Estimates, from a fitted model

So the ML-estimated longitudinal sound speed of MgKSb0.1P0.9O4 is 5856 m/s.